Neural-network predictions for real and hypothetical materials (not simulated directly)

Within ML-HSE, Si3BP5 in P3m1 is found to have an estimated energy gap of 0.49 eV.